Neural-network predictions for known or invented materials (not simulated directly)

ML-r2SCAN+rVV10 gives Ba2MnPuTe5 in No. 5 a predicted band gap E_g of 0.15 eV.

ML-r2SCAN meta-GGA predicts that Na5(PO4)Te in No. 129 has a total (electronic + ionic) dielectric constant of 7.7.

ML-r2SCAN meta-GGA gives amorphous Si41Zn25Ba18Zr16 oxide (remark: a learned potential made the glass) a low-frequency dielectric constant of 10.6.

ML-r2SCAN meta-GGA predicts that amorphous Si30Ta28Ti24Ge18 oxide (remark: a learned potential made the glass) has a low-frequency dielectric constant of 10.3.

ML-r2SCAN meta-GGA predicts that CsGaSbH (11-20) in No. 156 has a surface energy per unit area of 0.34 J/m2.

ML-r2SCAN with HSE06 band edges predicts that Pd5In3 on an InGaP2(110) substrate (remark: this method failed a lab check) has a barrier height Φ_Bn of 0.94 eV.

ML-r2SCAN+rVV10 predicts that the tetragonal barium titanate (110)/cubic lead titanate (100) interface (remark: this method failed a lab check) has a work of separation of 1.64 J/m2.

ML-BEEF-vdW, on RPBE's structures predicts that Nb2Cr4InSn (100) in No. 227 has an adsorption energy ΔE_O calculated with the BEEF-vdW functional of -2.13 eV.